These calculated values have been blurred a little, so none is exact

[approximate HSE06] A-La2O3, nearest-neighbour pair of Zr on the La sublattice and F on the O sublattice: binding energy of the +2 complex = -0.01 eV
[approximate r2SCAN] WS2 (P63/mmc), In atom at an interstitial site [+1], bulk 2H (remark: r2SCAN's barrier changed by -0.28 eV from the smaller supercell to the larger, so it may not be converged in the cell's size): migration enthalpy (within the (0 0 1) plane) = 1.52 eV
[approximate HSE06] diamond, Be in place of one C atom next to Mg on the C site: fixed-charge binding energy (q = +1) = 5.67 eV
[approximate HSE06] α-Al2O3, Mg on Al's site: transition level for +1/0 relative to the VBM = -0.13 eV
[approximate HSE06] HfZrO4 (Pc), He in interstitial configuration [0], ordered ferroelectric: long-range migration barrier (within the (0 1 0) plane) = 1.48 eV
[approximate HSE06] polar orthorhombic HfO2, Sr_Hf-Ti_Hf complex: transition level for -2/-3 relative to the VBM = 3.76 eV
[approximate HSE06] SiGe, ordered as zinc blende (the real alloy is random), first-neighbour pair formed by one F atom in an interstitial position and the F_i defect (remark: F_i–F_i(0) can rearrange into a lower defect; F_i(+1) can rearrange into a lower defect; F_i can rearrange into a lower defect): binding energy (positive if they attract) (Fermi level at the valence band's top) = 0.29 eV
[approximate HSE06] zinc-blende ZnSe, N at a site normally held by Se and one N atom in place of a host Se atom on neighbouring sites (remark: the host may rearrange around N_Se–N_Se(+2)): energy gain upon N_Se(-1) + N_Se(-1) + 4 h⁺ → N_Se–N_Se(+2) = 3.19 eV
[approximate HSE06] wurtzite ZnO, nearest-neighbor pair of Li in place of one Zn atom and a Cu_Zn substitution (remark: Li_Zn probably holds its hole too weakly here): binding energy (positive if they attract) (Cu_Zn(+1) + Li_Zn(-1) → Cu_Zn–Li_Zn(0)) = 0.46 eV
[approximate HSE06] silicon, first-neighbour pair formed by a single Au atom replacing Si and a single H interstitial: transition level below conduction band (+1/0) = 0.55 eV
[approximate HSE06] molybdenite (MoS2) (P63/mmc), nearest-neighbor pair of a missing sulfur atom and selenium substituting for sulfur: pair binding energy at total charge 0 = 0.08 eV
[approximate HSE06] bulk 2H-WSe2, P_Se-P_Se complex (remark: P_Se–P_Se(-1) has its parts in two layers; P_Se–P_Se(-2) has its parts in two layers): -1/-2 thermodynamic level (from VBM) = 0.51 eV